Estimated by a model fitted to DFT

crystal  space group  system  theory  result
monoclinic HfO2  P21/c  Ag_Hf-Mo_Hf pair  ML-predicted HSE06  binding energy (attraction positive) for Ag_Hf(-3) + Mo_Hf(+2) → Ag_Hf–Mo_Hf(-1) 1.71 eV
bixbyite Y2O3  -  F on the O sublattice adjacent to one Mo atom in place of a host Y atom  surrogate HSE06  binding energy (positive if they attract) (F_O(+1) + Mo_Y(+1) → F_O–Mo_Y(+2)) -0.1 eV
2H-WSe2  P63/mmc  Te_Se-F_i pair  estimated HSE06  complex binding energy, Te_Se(0) + F_i(-1) → Te_Se–F_i(-1) 0 eV
alpha-SnO  -  S on O's site next to interstitial H  surrogate HSE06  binding energy for S_O(0) + H_i(+1) → S_O–H_i(+1) 0.15 eV
cubic GaAs  -  complex of substitutional Zn on the Ga site and C at an interstitial site at nearest-neighbour separation  surrogate HSE06  binding energy for all-neutral constituents 0.92 eV
β-Si3N4  -  interstitial O atom in the first coordination shell of the V_N defect  surrogate HSE06  binding energy (positive if they attract) (Fermi level at the valence band's top) 1.93 eV
monoclinic ZrO2  -  Sc at a site normally held by Zr next to the V_Zr defect  ML-HSE06  binding energy for all-neutral constituents -0.2 eV
Cu2O  Pn-3m  Re in place of one Cu atom next to a Cr interstitial  ML-HSE06  neutral binding energy 0.53 eV
rutile SnO2  -  magnesium replacing a tin atom paired with scandium replacing a tin atom  ML-predicted HSE06  binding energy (positive if they attract) (between neutral defects) 1.23 eV
quartz-type GeO2  -  nearest-neighbor pair of P in place of one Ge atom and La replacing a Ge atom  ML-predicted HSE06  binding energy of the pair in charge state +1 0.91 eV
2H-AlN  -  As on the N site next to Sb replacing an Al atom  ML-HSE06  binding energy (Fermi level at mid-gap) 0.51 eV
4H-SiC  -  K_C-Pt_Si complex  surrogate HSE06  binding energy for K_C(+3) + Pt_Si(0) → K_C–Pt_Si(+3) 1.78 eV